Approximate values: calculated results with some random noise added.

The entry for F-43m AlAs(110) deposited on P63/m Si3N4(10-10) records the approximate r2SCAN+rVV10 with HSE06 band edges conduction band lineup (AlAs measured from Si3N4) as -3.6 eV.
For P21/c As2Se3(010) on Fm-3m SnTe(110), the approximate r2SCAN+rVV10 with HSE06 band edges conduction band lineup (As2Se3 measured from SnTe) is about 0.89 eV.
The approximate r2SCAN+rVV10 with HSE06 band edges functional places the conduction band lineup (AgInO2 measured from CdSiAs2) for R-3m AgInO2(01-12) deposited on I-42d CdSiAs2(110) at -1.05 eV.
The value we adopt for the approximate r2SCAN+rVV10 with HSE06 band edges conduction band lineup (InGaO3 measured from InSe) of P63/mmc InGaO3(0001) on P63/mmc InSe(0001) is 0.78 eV.
This section concerns R-3m KPrTe2(10-14) deposited on Pnma Ca2Sn(100) (remark: 4f levels left out), whose conduction band lineup (KPrTe2 measured from Ca2Sn) in approximate r2SCAN+rVV10 with HSE06 band edges is -0.48 eV.
The approximate r2SCAN+rVV10 with HSE06 band edges conduction band lineup (CdZnTe2 measured from InGaO3) for P-4m2 CdZnTe2(100) [zincblende (110)] on P63/mmc InGaO3(10-12) is about 1.80 eV.
If approximate r2SCAN+rVV10 with HSE06 band edges is used for F-43m InSb(110) deposited on R3m BaTiO3(11-20), the resulting conduction band lineup (InSb measured from BaTiO3) is -1.12 eV.
In the case of Pnma LaGaO3(100) on Fm-3m HgF2(110), the conduction band lineup (LaGaO3 measured from HgF2) from approximate r2SCAN+rVV10 with HSE06 band edges is about 4.45 eV.
The conduction band lineup (RbO measured from Li2CN2) obtained with approximate r2SCAN+rVV10 with HSE06 band edges for Immm RbO(011) deposited on I4/mmm Li2CN2(100) is 0.84 eV.
At the approximate r2SCAN+rVV10 with HSE06 band edges level, the conduction band lineup (ScPdSb measured from NdScO3) for F-43m ScPdSb(110) deposited on Pnma NdScO3(100) (remark: 4f levels left out) is -1.8 eV.
According to approximate r2SCAN+rVV10 with HSE06 band edges, the conduction band lineup (ScAuSn measured from Sb2S3) for F-43m ScAuSn(110) deposited on Pnma Sb2S3(100) equals about -0.2 eV.
For the conduction band lineup (Sc2Te3 measured from AlGaAs2) for Fddd Sc2Te3(001) deposited on P-4m2 AlGaAs2(100) [zincblende (110)], the approximate r2SCAN+rVV10 with HSE06 band edges value is about -0.7 eV.
[approximate r2SCAN+rVV10 with HSE06 band edges] The conduction band lineup (PbTi3O7 measured from LuNiSb) for P21/m PbTi3O7(100) deposited on F-43m LuNiSb(110) is -0.16 eV.
Evaluating the conduction band lineup (PbSe measured from Ba2TiO4) for Fm-3m PbSe(110) on P21/c Ba2TiO4(10-1) with approximate r2SCAN+rVV10 with HSE06 band edges gives about -2.24 eV.
